Machine-learning estimates, not calculations

ferroelectric orthorhombic hafnium(IV) oxide, I dopant on an O site neighboring a Se dopant on an O site by ML-predicted HSE06 hybrid DFT (remark: shallow levels aren't counted) -> (3+/1+) level relative to the valence band maximum 1.8 eV
wurtzite gallium mononitride, Ba dopant on a Ga site neighboring a Ga-site vacancy by ML-estimated HSE06 hybrid DFT (remark: shallow levels aren't counted) -> (2−/3−) level relative to the valence band maximum 2.59 eV